Properties predicted by machine learning for possibly hypothetical materials.

Calculations on amorphous Ge28Si18As4Te50 with ML-r2SCAN+rVV10 (remark: a learned potential made the glass) yield a ρ of 4.90 g/cc.

Calculations on a CaO2(001)/Rh2O3(100) stack with ML-r2SCAN+rVV10 with HSE06 band edges yield a hole barrier from CaO2 into Rh2O3 of -0.86 eV.

With ML-HSE06+SOC, we obtain for MgS0.5625Te0.4375/HgS on ZnTe(001) (remark: this method failed a lab check) an electron barrier from MgS0.5625Te0.4375 into HgS of -1.58 eV.

With ML-hybrid DFT (HSE06), we obtain for an In3S5Tl(101) slab in P2_1/m (from the bulk band edges) an ionization energy of 6.04 eV.

Calculations on C18H30F2O2Sb2 in P-1 with ML-r2SCAN+rVV10 yield an effective mass of electrons of 4.2 m₀.

With ML-DD-RSH-CAM, we obtain for Li on the Mg site (Li_Mg) in Al2Mg2S5 in P-3m1 (remark: further charges may be stable) a trap level E_t − E_v (0/-1) of 0.83 eV.

With ML-DFT (r2SCAN), we obtain for ZrO2 covered by largely disordered Y3Ru, with 7 O/nm² at the interface (remark: a learned potential made the glass) an unrelaxed W_sep of 4.22 J/m^2.

With ML-DFT (r2SCAN), we obtain for Ba2Ge3Hf2O12 in P2_1 an average lattice thermal conductivity κ_L at 300 K without isotope scattering (Boltzmann transport equation, r2SCAN) of 1.71 W/mK.